# Machine-learning estimates for materials that may not exist (not calculations)

When Ti3Au on amorphous ZrO2 is calculated with ML-r2SCAN (remark: a learned potential made the glass; this method failed a lab check), the effective work function is 3.80 eV.
When a crystalline AuCo/a-HfO₂ gate stack, interfacial oxygen 7 nm⁻² is calculated with ML-r2SCAN (remark: a learned potential made the glass; this method failed a lab check), the effective work function is 5.89 eV.
When Be3Sn on amorphous HfO2 is calculated with ML-r2SCAN (remark: a learned potential made the glass; this method failed a lab check), the effective work function is 3.47 eV.
When a largely disordered PtMo/a-HfO₂ gate stack, interfacial oxygen 7 nm⁻² is calculated with ML-r2SCAN (remark: a learned potential made the glass; this method failed a lab check), the effective work function is 5.42 eV.
When ReRu on amorphous Al2O3 with 7 O/nm² between them is calculated with ML-r2SCAN (remark: a learned potential made the glass; this method failed a lab check), the effective work function is 5.71 eV.
We ran ML-r2SCAN on crystalline ReZr on amorphous ZrO2 (remark: a learned potential made the glass; this method failed a lab check) and found that its effective work function is 3.60 eV.
When AuTc on amorphous ZrO2 is calculated with ML-r2SCAN (remark: a learned potential made the glass; this method failed a lab check), the effective work function is 4.52 eV.
We ran ML-r2SCAN on an Ag₃Ru/a-HfSiO₄ gate stack, interfacial oxygen 2 nm⁻² (remark: a learned potential made the glass; this method failed a lab check) and found that its effective work function is 5.01 eV.
We ran ML-r2SCAN on a LuSn/a-SiO₂ gate stack (remark: a learned potential made the glass; this method failed a lab check) and found that its effective work function is 3.66 eV.
We ran ML-r2SCAN on a largely disordered SbHf/a-HfO₂ gate stack, interfacial oxygen 7 nm⁻² (remark: a learned potential made the glass; this method failed a lab check) and found that its effective work function is 3.88 eV.
When a SbY/a-Al₂O₃ gate stack is calculated with ML-r2SCAN (remark: a learned potential made the glass; this method failed a lab check), the effective work function is 3.47 eV.
When TiV on amorphous HfO2 is calculated with ML-r2SCAN (remark: a learned potential made the glass; this method failed a lab check), the effective work function is 3.62 eV.
We ran ML-r2SCAN on Be3Hf on amorphous ZrO2 with 2 O/nm² between them (remark: a learned potential made the glass; this method failed a lab check) and found that its effective work function is 3.66 eV.
When a Ca₃Sn/a-ZrO₂ gate stack is calculated with ML-r2SCAN (remark: a learned potential made the glass; this method failed a lab check), the effective work function is 3.50 eV.
We ran ML-r2SCAN on a crystalline Ti₃TaC₄/a-HfO₂ gate stack (remark: a learned potential made the glass; this method failed a lab check) and found that its effective work function is 4.39 eV.
When a crystalline Nb₃Be/a-HfO₂ gate stack, interfacial oxygen 2 nm⁻² is calculated with ML-r2SCAN (remark: a learned potential made the glass; this method failed a lab check), the effective work function is 3.80 eV.
When a crystalline Ta₃Mo/a-ZrO₂ gate stack, interfacial oxygen 7 nm⁻² is calculated with ML-r2SCAN (remark: a learned potential made the glass; this method failed a lab check), the effective work function is 3.89 eV.
When a LuMo/a-ZrO₂ gate stack, interfacial oxygen 2 nm⁻² is calculated with ML-r2SCAN (remark: a learned potential made the glass; this method failed a lab check), the effective work function is 3.53 eV.
We ran ML-r2SCAN on crystalline HfTiC2 on amorphous ZrO2 with 4.5 O/nm² between them (remark: a learned potential made the glass; this method failed a lab check) and found that its effective work function is 3.50 eV.
We ran ML-r2SCAN on a crystalline Ru₃Ti/a-HfO₂ gate stack (remark: a learned potential made the glass; this method failed a lab check) and found that its effective work function is 4.26 eV.
We ran ML-r2SCAN on a La₃Ca/a-Al₂O₃ gate stack (remark: a learned potential made the glass; this method failed a lab check) and found that its effective work function is 3.34 eV.
When a CoPb/a-Al₂O₃ gate stack, interfacial oxygen 7 nm⁻² is calculated with ML-r2SCAN (remark: a learned potential made the glass; this method failed a lab check), the effective work function is 4.95 eV.
We ran ML-r2SCAN on NbV on amorphous SiO2 (remark: a learned potential made the glass; this method failed a lab check) and found that its effective work function is 3.93 eV.
When largely disordered NiW on amorphous HfO2 with 2 O/nm² between them is calculated with ML-r2SCAN (remark: a learned potential made the glass; this method failed a lab check), the effective work function is 4.31 eV.
When Y3Au on amorphous SiO2 is calculated with ML-r2SCAN (remark: a learned potential made the glass; this method failed a lab check), the effective work function is 3.23 eV.
We ran ML-r2SCAN on a crystalline Hf₃Ti/a-ZrO₂ gate stack, interfacial oxygen 4.5 nm⁻² (remark: a learned potential made the glass; this method failed a lab check) and found that its effective work function is 3.49 eV.
We ran ML-r2SCAN on Co3Zr on amorphous ZrO2 (remark: a learned potential made the glass; this method failed a lab check) and found that its effective work function is 3.96 eV.
We ran ML-r2SCAN on a CdPt/a-Al₂O₃ gate stack (remark: a learned potential made the glass; this method failed a lab check) and found that its effective work function is 4.37 eV.
When Zr3Sc on amorphous ZrO2 with 4.5 O/nm² between them is calculated with ML-r2SCAN (remark: a learned potential made the glass; this method failed a lab check), the effective work function is 3.53 eV.
We ran ML-r2SCAN on a crystalline Nb₃ZrN₄/a-SiO₂ gate stack (remark: a learned potential made the glass; this method failed a lab check) and found that its effective work function is 4.09 eV.
We ran ML-r2SCAN on LaTa on amorphous SiO2 (remark: a learned potential made the glass; this method failed a lab check) and found that its effective work function is 3.10 eV.
We ran ML-r2SCAN on crystalline W3Zr on amorphous HfO2 (remark: a learned potential made the glass; this method failed a lab check) and found that its effective work function is 3.72 eV.